Estimates, from a fitted model

Each compound, then its ML-estimated band-gap energy [eV]
AgAl0.98Ga0.02Te2 | 2.19
Ca2.85Sr0.15AsN | 1.51
Er3Te7In2I | 0.99
Zr0.44Ti0.56SnSe3 | 0.72
RbMgBr3 | 6.33
Zn0.89Cd0.11Ag2SnS4 (#82) | 1.94
In4CeS3 | 0.90
Sr8.007Ge1.893Si0.15Bi7.949Se24 | 0.74
CuNbO2N | 1.60
La2DyBrO4 (#123) | 4.56
Zn0.94Cd0.06Te | 2.22
K2ZnAs4O12 | 4.49
Lu6Ge4Se17 | 1.53
GaSb0.15As0.85 | 1.03
AgF0.1Cl0.9 | 3.08
RbZn2BBr2Se3 | 4.01